Surrogate-model predictions

crystal; theory; remark; work of separation W_sep [J/m^2]
Fe (110) deposited on Ba₄As₂O (001); estimated r2SCAN+rVV10; this method failed a lab check: work of separation; 1.37
Ho (0001) deposited on SrMg₂Bi₂ (0001); estimated r2SCAN+rVV10; this method failed a lab check: work of separation; 1.58